Cu₂Rb₂SnTe₄ [No. 15], (10-1) slab by ML-r2SCAN+rVV10 -> valence band maximum below the vacuum level 4.06 eV
MoNd₂O₆Ti [No. 14], (001) slab by ML-DFT (r2SCAN) -> surface energy σ 1.46 J/m2
Al₄La₁₅Ru₃Se₈ [No. 123] by ML-r2SCAN+rVV10 -> ħω_p 2.05 eV
CoIr₂ [No. 164], Ir_Co + Co_Ir antisite pair, charge: 0 by ML-DFT (r2SCAN) -> ΔE for site exchange of a nearby atom pair 0.20 eV
B₄FeNi [No. 139], (111) slab by ML-DFT (r2SCAN) -> surface energy σ 1.80 J/m2
CuGd₂LiRa₂S₆ [No. 76] by ML-DFT (r2SCAN) -> modulus of rigidity 31.5 GPa
BaPt₂S₃ [No. 92], Pt-site Sm by ML-hybrid DFT (HSE06) (remark: further charges may be stable; 4f levels left out) -> (-/0) thermodynamic transition level above the valence band edge 1.92 eV
Ga3Si [P42/n], (310) surface by ML-DFT (r2SCAN) -> surface energy σ 0.66 J/m2
BaZnRhF7 [P21/c] by ML-r2SCAN+U -> predicted band gap 2.55 eV
Sb₃SrZn₄ [No. 123] by ML-DFT (r2SCAN) -> modulus of rigidity 12.3 GPa
amorphous In32Zn30Sn24Ge14 oxide by ML-r2SCAN+rVV10 (remark: a learned potential made the glass) -> formation energy per atom (E_form) -1.72 eV/atom
AuIrTe [No. 12] by ML-r2SCAN+rVV10 -> ħω_p 3.08 eV